Crystal	Method	Remark	Result
Al$_{0.5}$Ga$_{0.5}$As$_{0.125}$P$_{0.875}$/Al$_{0.4375}$Ga$_{0.5625}$As$_{0.8125}$P$_{0.1875}$ heterojunction, pseudomorphic on GaAs(001)	ML-HSE06+SOC	this method failed a lab check	valence band offset (Al$_{0.5}$Ga$_{0.5}$As$_{0.125}$P$_{0.875}$ relative to Al$_{0.4375}$Ga$_{0.5625}$As$_{0.8125}$P$_{0.1875}$) -0.2 eV
In$_{0.625}$Al$_{0.3125}$Ga$_{0.0625}$Sb/Hg$_{0.375}$Mg$_{0.625}$S$_{0.0625}$Te$_{0.9375}$ heterojunction, pseudomorphic on InSb(110)	ML-HSE06+SOC	this method failed a lab check	valence band offset (In$_{0.625}$Al$_{0.3125}$Ga$_{0.0625}$Sb relative to Hg$_{0.375}$Mg$_{0.625}$S$_{0.0625}$Te$_{0.9375}$) 0.8 eV
In$_{0.5625}$Ga$_{0.4375}$As$_{0.0625}$Sb$_{0.9375}$/InAs$_{0.375}$P$_{0.5}$Sb$_{0.125}$ heterojunction, pseudomorphic on AlAs$_{0.25}$Sb$_{0.75}$(001)	ML-HSE06+SOC	this method failed a lab check	valence band offset (In$_{0.5625}$Ga$_{0.4375}$As$_{0.0625}$Sb$_{0.9375}$ relative to InAs$_{0.375}$P$_{0.5}$Sb$_{0.125}$) 0.8 eV
Si0.5625Ge0.4375/In0.6875Ga0.3125P on Si0.75Ge0.25(001)	ML-HSE06+SOC	this method failed a lab check	valence band offset (Si$_{0.5625}$Ge$_{0.4375}$ relative to In$_{0.6875}$Ga$_{0.3125}$P) 0.3 eV
In$_{0.5625}$Ga$_{0.4375}$As$_{0.875}$P$_{0.125}$/In$_{0.625}$Al$_{0.375}$As heterojunction, pseudomorphic on GaAs(001)	ML-HSE06+SOC	this method failed a lab check	valence band offset (In$_{0.5625}$Ga$_{0.4375}$As$_{0.875}$P$_{0.125}$ relative to In$_{0.625}$Al$_{0.375}$As) 0.1 eV
AlSb/In$_{0.0625}$Al$_{0.4375}$Ga$_{0.5}$Sb heterojunction, pseudomorphic on Al$_{0.8125}$Ga$_{0.1875}$Sb(001)	ML-HSE06+SOC	this method failed a lab check	valence band offset (AlSb relative to In$_{0.0625}$Al$_{0.4375}$Ga$_{0.5}$Sb) -0.3 eV
InP/In$_{0.5625}$Al$_{0.25}$Ga$_{0.1875}$As$_{0.8125}$P$_{0.1875}$ heterojunction, pseudomorphic on InP(001)	ML-HSE06+SOC	this method failed a lab check	valence band offset (InP relative to In$_{0.5625}$Al$_{0.25}$Ga$_{0.1875}$As$_{0.8125}$P$_{0.1875}$) -0.3 eV
Al0.75Ga0.25As/In0.125Al0.25Ga0.625As0.0625P0.0625Sb0.875 on Ge(110)	ML-HSE06+SOC	this method failed a lab check	valence band offset (Al$_{0.75}$Ga$_{0.25}$As relative to In$_{0.125}$Al$_{0.25}$Ga$_{0.625}$As$_{0.0625}$P$_{0.0625}$Sb$_{0.875}$) -1.4 eV
Zn$_{0.9375}$Mg$_{0.0625}$S/GaP$_{0.9375}$Sb$_{0.0625}$ heterojunction, pseudomorphic on GaAs(110)	ML-HSE06+SOC	this method failed a lab check	valence band offset (Zn$_{0.9375}$Mg$_{0.0625}$S relative to GaP$_{0.9375}$Sb$_{0.0625}$) -1.3 eV
Ge/Al$_{0.5}$Ga$_{0.5}$As$_{0.75}$Sb$_{0.25}$ heterojunction, pseudomorphic on Si$_{0.34375}$Ge$_{0.65625}$(001)	ML-HSE06+SOC	this method failed a lab check	valence band offset (Ge relative to Al$_{0.5}$Ga$_{0.5}$As$_{0.75}$Sb$_{0.25}$) 0.5 eV
In$_{0.1875}$Ga$_{0.8125}$As/In$_{0.5625}$Al$_{0.25}$Ga$_{0.1875}$P heterojunction, pseudomorphic on In$_{0.5625}$Al$_{0.4375}$P(001)	ML-HSE06+SOC	this method failed a lab check	valence band offset (In$_{0.1875}$Ga$_{0.8125}$As relative to In$_{0.5625}$Al$_{0.25}$Ga$_{0.1875}$P) 0.6 eV
Si$_{0.125}$Ge$_{0.84375}$Sn$_{0.03125}$/Al$_{0.9375}$Ga$_{0.0625}$P heterojunction, pseudomorphic on GaAs(110)	ML-HSE06+SOC	this method failed a lab check	valence band offset (Si$_{0.125}$Ge$_{0.84375}$Sn$_{0.03125}$ relative to Al$_{0.9375}$Ga$_{0.0625}$P) 1.5 eV
In0.75Ga0.25As0.9375Sb0.0625/In0.3125Al0.6875As0.5Sb0.5 on InP(110)	ML-HSE06+SOC	this method failed a lab check	valence band offset (In$_{0.75}$Ga$_{0.25}$As$_{0.9375}$Sb$_{0.0625}$ relative to In$_{0.3125}$Al$_{0.6875}$As$_{0.5}$Sb$_{0.5}$) -0.1 eV
GaAs/GaAs0.625Sb0.375 on InP(110)	ML-HSE06+SOC	this method failed a lab check	valence band offset (GaAs relative to GaAs$_{0.625}$Sb$_{0.375}$) -0.2 eV
Al$_{0.1875}$Ga$_{0.8125}$Sb/In$_{0.1875}$Al$_{0.8125}$As heterojunction, pseudomorphic on InP$_{0.6875}$Sb$_{0.3125}$(001)	ML-HSE06+SOC	this method failed a lab check	valence band offset (Al$_{0.1875}$Ga$_{0.8125}$Sb relative to In$_{0.1875}$Al$_{0.8125}$As) 0.7 eV
In$_{0.5}$Ga$_{0.5}$As/GaAs$_{0.25}$Sb$_{0.75}$ heterojunction, pseudomorphic on InP(001)	ML-HSE06+SOC	this method failed a lab check	valence band offset (In$_{0.5}$Ga$_{0.5}$As relative to GaAs$_{0.25}$Sb$_{0.75}$) -0.6 eV
In$_{0.5}$Ga$_{0.5}$P/GaSb heterojunction, pseudomorphic on GaAs(001)	ML-HSE06+SOC	this method failed a lab check	valence band offset (In$_{0.5}$Ga$_{0.5}$P relative to GaSb) -1.5 eV
In0.5625Al0.4375P/GaAs0.8125P0.1875 on GaAs(001)	ML-HSE06+SOC	this method failed a lab check	valence band offset (In$_{0.5625}$Al$_{0.4375}$P relative to GaAs$_{0.8125}$P$_{0.1875}$) -0.6 eV
AlP$_{0.25}$Sb$_{0.75}$/ZnTe heterojunction, pseudomorphic on ZnSe(001)	ML-HSE06+SOC	this method failed a lab check	valence band offset (AlP$_{0.25}$Sb$_{0.75}$ relative to ZnTe) 0.2 eV
In0.1875Al0.6875Ga0.125As/In0.3125Al0.6875P on GaP(001)	ML-HSE06+SOC	this method failed a lab check	valence band offset (In$_{0.1875}$Al$_{0.6875}$Ga$_{0.125}$As relative to In$_{0.3125}$Al$_{0.6875}$P) 0.6 eV
Mg0.25Zn0.75O/In0.0625Al0.1875Ga0.75N on AlN(0001)	ML-HSE06+SOC	this method failed a lab check	valence band offset (Mg$_{0.25}$Zn$_{0.75}$O relative to In$_{0.0625}$Al$_{0.1875}$Ga$_{0.75}$N) -0.1 eV
In$_{0.5}$Ga$_{0.5}$Sb/AlAs heterojunction, pseudomorphic on GaSb(001)	ML-HSE06+SOC	this method failed a lab check	valence band offset (In$_{0.5}$Ga$_{0.5}$Sb relative to AlAs) 1.0 eV
In$_{0.5625}$Ga$_{0.4375}$P/In$_{0.625}$Ga$_{0.375}$As$_{0.8125}$P$_{0.1875}$ heterojunction, pseudomorphic on In$_{0.75}$Al$_{0.25}$As(001)	ML-HSE06+SOC	this method failed a lab check	valence band offset (In$_{0.5625}$Ga$_{0.4375}$P relative to In$_{0.625}$Ga$_{0.375}$As$_{0.8125}$P$_{0.1875}$) -0.2 eV
GaAs$_{0.375}$P$_{0.625}$/In$_{0.125}$Al$_{0.375}$Ga$_{0.5}$As$_{0.8125}$P$_{0.1875}$ heterojunction, pseudomorphic on GaAs$_{0.625}$P$_{0.375}$(001)	ML-HSE06+SOC	this method failed a lab check	valence band offset (GaAs$_{0.375}$P$_{0.625}$ relative to In$_{0.125}$Al$_{0.375}$Ga$_{0.5}$As$_{0.8125}$P$_{0.1875}$) -0.1 eV